Learned estimates of DFT results for real and hypothetical materials.

AlHO2(110) surface [P2221] by ML-r²SCAN → surface energy 1.18 J/m^2
HfN(100)–1L-SnS interface by ML-r2SCAN+rVV10 → unrelaxed work of separation W_sep 1.93 J/m^2
Sc3WO7 [Cmcm] by ML-r2SCAN+U+rVV10, with HSE06's ε∞ → εs 54.7
Re on amorphous HfO2 by ML-r²SCAN (remark: a learned potential made the glass; this method failed a lab check) → EWF 4.14 eV
ScNiCu(120) surface [Pnma] by ML-r²SCAN → surface energy 1.63 J/m^2
a-B–C–N (39 at.% B, 45 at.% C and 16 at.% N, density 2.304 g/cm³) by ML-r2SCAN+rVV10 (remark: a learned potential made the glass) → formation energy E_f 0.02 eV/atom
trisodium vanadate [P63mc] by ML-HSE06 → ε∞ 2.49
Ti3Co2Si4Sn [P63mc] by ML-r2SCAN, quasi-harmonic to first order → r²SCAN orientation-averaged coefficient of linear thermal expansion at 300 K 9.7 ×10⁻⁶ K⁻¹
Sr24MgIr7O48 [P1] by ML-r²SCAN → estimated band gap Eg 0.05 eV
BaHf(NO3)2 [R32] by ML-r2SCAN+U → estimated band gap Eg 3.30 eV
HfSi2 on O-terminated diamond(110) by ML-r2SCAN with HSE06 band edges (remark: this method failed a lab check) → ΦBn 3.04 eV
2L-TaRuS4 by ML-r2SCAN+rVV10 (remark: this method failed a lab check) → work of separation 0.364 J/m^2
C7H2NBr2Cl [P21/m] by ML-r2SCAN+rVV10 → estimated band gap Eg 2.75 eV
amorphous Hf56Sc19Zr18Ti7 oxide by ML-r2SCAN+rVV10 (remark: a learned potential made the glass) → density 7.47 g/cm3
Ta [Im-3m], dilute Ti solute by ML-r²SCAN → solution enthalpy referenced to the pure solute element 0.30 eV
monolayer BiOCl on WSi2(110) by ML-r2SCAN+rVV10 → unrelaxed work of separation W_sep 0.50 J/m^2